Output of a DFT surrogate for real and hypothetical materials (not calculations).

Within ML-r²SCAN, Cu2GaIn [Fm-3m] is found to have an incompressibility of 102 GPa. a GaLa electrode on a-HfO2, with 4.5 O/nm² at the interface was studied in ML-r²SCAN (remark: a learned potential made the glass; this method failed a lab check), where its gate electrode EWF equals 3.41 eV. Nb4AlGa5Fe2B6 [Cmmm] was studied in ML-r²SCAN, where its Drude plasma frequency equals 2.62 eV. Within an ML model of a learned potential, a-SiO2-TiO2-Y2O3 (molar ratio 53.9:42.5:3.6) is found to have a mass density of 3.03 g/cm^3. The (10-1) surface of SnC2NH8I2Br [P1] was studied in ML-GGA-PBEsol, where its IP equals 5.48 eV. Within ML-r²SCAN, Cs3LaY2S6 [C2/m] (temperature: 300) is found to have an average lattice thermal conductivity κL at room temperature without isotope scattering (Boltzmann transport equation, r2SCAN) of 2.29 W m⁻¹ K⁻¹. Within ML-HSE06 + spin-orbit coupling, a Zn0.375Mg0.625S0.4375Te0.5625/InAs0.875Sb0.125 heterostructure grown on AlSb(110) (remark: this method failed a lab check) is found to have a conduction band discontinuity ΔEc (positive if higher in the second layer) of -1.20 eV. Within ML-r2SCAN+rVV10 with HSE06 band edges, Zr(0001) bonded to orthorhombic perovskite-type LaGaO3(010) is found to have a barrier height ΦBn of 1.81 eV.